Neural-network predictions for real and hypothetical materials:

We ran ML-r2SCAN meta-GGA on a-Si0.57Zr0.43O1.405N0.396 (remark: a learned potential made the glass) and found that its static dielectric constant ε0 is 12.
When a-(SiO2)0.758(P2O5)0.13(La2O3)0.112 is calculated with ML-r2SCAN meta-GGA (remark: a learned potential made the glass), the static dielectric constant ε0 is 6.6.
We ran ML-r2SCAN meta-GGA on amorphous Si51Al49 oxynitride with 44% N (remark: a learned potential made the glass) and found that its static dielectric constant ε0 is 8.
When amorphous Ca92Ti8 oxide is calculated with ML-r2SCAN meta-GGA (remark: a learned potential made the glass), the static dielectric constant ε0 is 14.
We ran ML-r2SCAN meta-GGA on a-(TiO2)0.519(ZrO2)0.4(Nb2O5)0.081 (remark: a learned potential made the glass) and found that its static dielectric constant ε0 is 27.
When a-(GeO2)0.883(P2O5)0.061(Al2O3)0.056 is calculated with ML-r2SCAN meta-GGA (remark: a learned potential made the glass), the static dielectric constant ε0 is 5.7.
When amorphous Al65Ni29Ta6 oxide is calculated with ML-r2SCAN meta-GGA (remark: a learned potential made the glass), the static dielectric constant ε0 is 10.
We ran ML-r2SCAN meta-GGA on a-(SiO2)0.53(TiO2)0.47 (remark: a learned potential made the glass) and found that its static dielectric constant ε0 is 9.
When a-Mg30Ga11Se59 is calculated with ML-r2SCAN meta-GGA (remark: a learned potential made the glass), the static dielectric constant ε0 is 11.
When a-(BaO)0.73(TiO2)0.19(WO3)0.08 is calculated with ML-r2SCAN meta-GGA (remark: a learned potential made the glass), the static dielectric constant ε0 is 16.
We ran ML-r2SCAN meta-GGA on a-Hf0.71Nb0.18Ti0.11O1.791N0.199 (remark: a learned potential made the glass) and found that its static dielectric constant ε0 is 22.
When amorphous Si85Hf15 oxynitride with 13% N is calculated with ML-r2SCAN meta-GGA (remark: a learned potential made the glass), the static dielectric constant ε0 is 5.7.
When amorphous Si36Ca32B24Ni8 oxynitride with 6% N is calculated with ML-r2SCAN meta-GGA (remark: a learned potential made the glass), the static dielectric constant ε0 is 8.
We ran ML-r2SCAN meta-GGA on a-(Al2O3)0.299(ZrO2)0.54(La2O3)0.161 (remark: a learned potential made the glass) and found that its static dielectric constant ε0 is 18.
We ran ML-r2SCAN meta-GGA on a-(B2O3)0.653(TeO2)0.347 (remark: a learned potential made the glass) and found that its static dielectric constant ε0 is 6.5.
When a-(SiO2)0.698(B2O3)0.183(ZrO2)0.118 is calculated with ML-r2SCAN meta-GGA (remark: a learned potential made the glass), the static dielectric constant ε0 is 4.5.